Output of a DFT surrogate (not simulated directly).

crystal	symmetry	theory	resistivity ρ at 300 K [micro-ohm cm]
TaNi3Se4	P-43m	ML-r2SCAN	86